# Values estimated by a neural network (not first-principles results)

At the ML-r2SCAN+rVV10 level, the ZnSe(110)/SrTa$_4$O$_{11}$(11$\bar{2}$0) interface shows a dipole potential step across the interface of 0.78 eV.
According to ML-r2SCAN+rVV10, P41212 TeO2(100) on C2/c Al2Ge2O7(110) has a dipole potential step across the interface of -1.26 eV.